Estimated by a model fitted to DFT

According to estimated HSE06, O_P-Zr_In in zinc-blende indium phosphide in F-43m has a binding energy (positive if they attract) (Fermi level at the valence band's top) of -0.09 eV. According to ML-estimated HSE06, P on Si's site next to interstitial Cu in 4H-SiC in P63mc has a binding energy (positive if they attract) (P_Si(+1) + Cu_i(0) → P_Si–Cu_i(+1)) of 0.28 eV. According to ML-predicted HSE06, Sb_Zr-F_i in monoclinic zirconia in P2_1/c has a binding energy (positive if they attract) (Sb_Zr(+1) + F_i(0) → Sb_Zr–F_i(+1)) of 0 eV. According to ML-estimated r²SCAN, migration of the Nb interstitial in corundum alumina in R-3c (+5 charge state) has a migration barrier of 4.58 eV. At the ML-predicted HSE06 level, Li_Zr-Lu_Zr in HZO in Pc (alloy with ordered site occupancy) shows a binding energy (positive if they attract) (Li_Zr(+1) + Lu_Zr(0) → Li_Zr–Lu_Zr(+1)) of 1.07 eV. According to ML-HSE06, Ge_Ga-Mn_Ga in beta-gallium oxide in C2/m (remark: shallow levels aren't counted) has a transition level above valence band (+1/0) of 2.35 eV. According to ML-estimated HSE06, P_In-H_i in IGZO in P2/m (alloy with ordered site occupancy) has a binding energy (positive if they attract) (Fermi level at the conduction band's bottom) of 1.1 eV. According to estimated r²SCAN, W migration by the interstitial mechanism in ZnSe in F-43m (zinc-blende, charge 0) has a migration barrier of 1.1 eV.